ML estimates for possibly hypothetical materials (not first-principles results):

* wurtzite-derived Mg2PN3, neutral V_Mg center, under magnesium-rich conditions: ML-DFT-r2SCAN E_f 6.18 eV
* zirconia–crystalline copper interface, with 2 O/nm² at the interface: ML-DFT-r2SCAN (remark: a learned potential made the glass) unrelaxed work of separation 1.86 J/m²
* Ti6MnPd5 in Immm: ML-DFT-r2SCAN formation energy per atom -0.45 eV/atom
* Mn2Ge2Sb3Te11 in C2/m: ML-r²SCAN+rVV10 shear modulus 15.0 GPa